Crystal & Space group & System & Method & Remark & Transition level above valence band (0/-1) [eV] \\
\hline
VAl2LiN4 & Pmn21 & I replacing N & ML-r2SCAN with HSE06 band edges & further charges may be stable & 3.5 \\
Y4Si2O7S3 & I41/amd & N replacing O & ML-r2SCAN with HSE06 band edges & further charges may be stable & 0.7 \\
double perovskite ScCa2SbO6 & - & Li replacing Ca & ML-HSE06 & further charges may be stable & 0.7 \\
CdErCsTe3 & Cmcm & Mg replacing Er & ML-HSE06 & further charges may be stable; 4f levels left out & 0.2 \\
MgHg3Se4 & P-43m & Se on Hg's site & ML-r2SCAN+rVV10 with HSE06 band edges & further charges may be stable & 1.0 \\
SnBe2GeAs4 & I-4 & Sb replacing Ge & ML-r2SCAN with HSE06 band edges & further charges may be stable & 1.3 \\
NbLaO4 & C2/c & Nb vacancy defect & ML-r2SCAN with HSE06 band edges & further charges may be stable & 2.2 \\
Ca6TiO8 & Fm-3m & interstitial O & ML-r2SCAN with HSE06 band edges & further charges may be stable & 3.3 \\